To the reader: each result here is what a machine-learned model estimates the named functional would give, not a calculation or measurement. Some random noise has been added.

Applied to a complex of hafnium replacing silicon and scandium at an interstitial site in zinc-blende SiGe (chemically ordered alloy), estimated hybrid DFT (HSE06) gives the pair binding energy for neutral pair from neutral constituents (energy released on pairing) as about 1.84 eV.
This section concerns an overlayer of Na(110) on OsB2(110) with H at 0.44 monolayer coverage at the buried interface (remark: not checked against measurements), whose relaxed work of separation (cost per unit area of detaching the film, with the impurity on the more favourable face) in estimated DFT (r2SCAN) is 1.2 J m⁻².
Estimated DFT (r2SCAN) predicts the solute segregation energy (energy with the dopant at its preferred interface site less that with it in the semiconductor) for an extra Au atom between lattice sites at an interface site in the Nb3Rh/Si(110) stack (remark: an idealized interface) to be -2.39 eV.
With estimated hybrid DFT (HSE06), the pair binding energy for neutral defects (positive = bound) for La on Si's site next to Re on Si's site in diamond cubic Si (Fd-3m) is 2.5 eV.
For the Be(Ge)–La(Ge) pair in α-Ge, the estimated hybrid DFT (HSE06) complex binding energy (> 0 is attractive) for neutral pair from neutral constituents is 1.4 eV.
Note that the estimated hybrid DFT (HSE06) complex binding energy for neutral defects (> 0 is attractive) for a complex of a sulfur-site vacancy and a bismuth atom occupying a sulfur lattice site in 2H-WS2 is 0.24 eV.
The value we adopt for the estimated DFT (r2SCAN) film-substrate work of separation (including relaxation, with the impurity remaining on the surface where it is more stable) of SrO(110) covered first with 8.9 atoms/nm² of Si and then with Sn(100) (remark: not checked against measurements) is 0.74 J m⁻².
